Read every value below as a machine-learned estimate of what the stated method would give, not as a calculation or measurement. Some random noise has been added.

The ML-estimated HSE06 value of the pairing energy (isolated neutral defects minus neutral pair, positive if bound) for a defect pair in WSe2 (P63/mmc) with the Al-on-W substitution next to a single Cd atom replacing W is 1.0 eV.
As for a defect pair in monoclinic ZrO2 with interstitial Hf next to Bi substituting for Zr, the defect binding energy (pair and separate parts all uncharged, positive means bound) with ML-estimated HSE06 comes out at 2.94 eV.
[ML-estimated HSE06] The pairwise binding energy for a complex of one O atom adsorbed on the sheet and a single Ti adatom at nearest-neighbour separation in monolayer WS2 (remark: all defects neutral) is 4.8 eV.
The ML-estimated HSE06 prediction for the neutral binding energy (referenced to the two isolated neutral defects, positive if pairing is favoured) of an extra Co atom between lattice sites as a nearest neighbour of one Si atom in place of a host Zr atom in Hf0.5Zr0.5O2 in hafnia's polar orthorhombic form, with Hf and Zr in alternate (001) planes is 2.4 eV.
Modelling the nearest-neighbour configuration of a single Mg atom replacing In and Sb substituting for O in bixbyite In2O3 (remark: all defects neutral) with ML-estimated HSE06, one finds that the defect-defect binding energy is about 2.0 eV.
The short answer is that the ML-estimated HSE06 pairwise binding energy for the Li interstitial and La at a site normally held by Al in adjacent positions in the wurtzite AlN lattice (remark: all defects neutral) is 1.0 eV.
The predicted pair stabilization energy (energy saved by combining two neutral defects into a neutral complex) for bulk 2H-WSe2 containing a single Pd atom replacing W and the Se monovacancy as nearest neighbours, using ML-estimated HSE06, is 1.3 eV.
Note on the nearest-neighbour configuration of vanadium on the Ge sublattice and Na at an interstitial site in GeO2 (P42/mnm) (remark: all defects neutral): pairwise binding energy with ML-estimated HSE06 is 1.0 eV.
Note on the nearest-neighbour configuration of Nb at an interstitial site and the Cu-on-B substitution in cubic BN: pairing energy (isolated neutral defects minus neutral pair, positive if bound) with ML-estimated HSE06 is about 4.99 eV.
Next is the first-neighbour pair formed by one Al atom in an interstitial position and a single S atom replacing O in hafnon, HfSiO4, where ML-estimated HSE06 puts the defect binding energy (pair and separate parts all uncharged, positive means bound) at 0.5 eV.
For Be substituting for Si with an extra Hf atom between lattice sites as its nearest neighbour in Si2N2O (Cmc21), we find the ML-estimated HSE06 binding energy (energy released when two neutral defects form a neutral pair) to be about 6.9 eV.
Result for the nearest-neighbour pair of the Au adatom and an added vanadium atom on top of the layer in monolayer WSe2, ML-estimated HSE06 level, binding energy (neutral pair relative to its separate neutral parts, positive if bound): 2.6 eV.
ML-estimated HSE06 predicts the pair binding strength (energy by which the neutral pair lies below its separate neutral constituents) for Cu occupying one C site immediately neighbouring substitutional Te in C (Fd-3m) to be 4.8 eV.
If ML-estimated HSE06 is used for the first-neighbour pair formed by substitutional Bi on the O site and P substituting for Zn in ZnO (P63mc), the resulting pair stabilization energy (energy saved by combining two neutral defects into a neutral complex) is 1.65 eV.
As for a complex of an interstitial Zn atom and B occupying one Al site at nearest-neighbour separation in α-Al2O3 (remark: all defects neutral), the defect-defect binding energy with ML-estimated HSE06 comes out at 3.46 eV.
